Estimates, from a fitted model

For each compound: ML-estimated enthalpy of formation ΔH_f [eV/atom]; ML-estimated average volume per atom [Å³]
NbTe: -0.40 21.6
AgHF2: -1.38 12.54
Pnma Ba0.28Sr0.72SnO3: -2.60 13.33
Li2Ca11Sb8: -1.10 29.3
CsGdSe2: -1.98 32.8
HoGe3OF13: -2.98 13.97
MnH2: -0.12 7.64
Mg2TiCr2O7: -2.87 10.32
Ba2TiPHO7: -2.98 13.95
Na2FeF4: -2.79 12.60
S8N: 0.11 24.1
ZnH2TeO5: -1.30 10.02
Pm-3m SiTl3: 0.13 26.2
Na3Gd6AsSe12: -1.75 25.7
HfMg: -0.01 22.3
Gd3Hg2: -0.47 27.5
FeNiO2: -1.37 9.97
W2Cu: 0.13 14.65
Ag2PdF6: -1.32 14.19
P-1 LiPdF3: -2.19 11.55
Y2SeO2: -3.57 17.14
K2PbCl4: -1.78 30.6
Ba3Mo2O7: -2.70 14.61
YbMg13: -0.04 24.5
SnTe2: -0.21 31.5
Tl4HgAsSeBr7: -0.66 31.4
Na2PtCl4: -1.45 24.6
F7MgSb: -2.87 13.82
RbGe3: -0.16 28.1
Co3Al0.1B0.9: -0.21 9.71
ZrCo2Ge: -0.60 13.71
LaEuS3O12: -2.35 13.24